Estimates, from a fitted model

Columns: ML-estimated forbidden gap [electron-volts]; ML-estimated volume per atom [Å³]
K2S0.9O0.1, 2.17 32.2
AgBiS, 0.48 25.3
AgRbCl2, 4.09 27.5
SnHgAg2S4, 1.38 24.3
Cr0.01Fe0.99F3, 3.77 13.03
SnH5CI1.38Br1.62N2, 1.94 19.10
Cs2CuCl3.6Br0.4, 2.00 32.7
Ti0.63Ge0.37O2, 3.20 10.34
Li2EuSiRuS6, 1.46 19.70
NiInGeSe4, 1.25 23.7
BaSmCuSe3, 1.91 26.2
GeBiI (space group #164), 0.58 33.3
HfSeO, 2.48 16.52
AgSr2SbSe4, 1.51 27.3
K0.8Ni0.6FeSe2, 0.58 23.5
SnLa3I13, 2.15 43.1
Dy0.2Ga0.8Cl3, 5.58 29.6
Tl4AlTe3, 0.75 31.5
B0.85In0.15Sb, 1.09 19.72
PbRb2I6, 1.70 44.5
Sr2IrRuO6, 0.47 12.30
Mn0.7544V0.0656Al0.405Si0.775O3, 3.44 9.93
RbPr3Se4O9, 3.67 17.76
GdTlSe2, 1.61 29.0